Sc₄CoSnS₃ (No. 44), (100) facet by ML-r2SCAN+rVV10 => WF 3.8 eV
Sr₂NbO(PO₄)₂F (No. 4) by ML-DFT (r2SCAN) => hole effective mass mh* 11 m₀
(NO2)8Tl(PF6)7F6 (Cmmm) by ML-HSE06+D3 => predicted bandgap energy 4.5 eV
AlSb (P63mc), Al and Sb on each other's sites, charge: 0 by ML-r2SCAN+rVV10 => ΔE for site exchange of a nearby atom pair 2.7 eV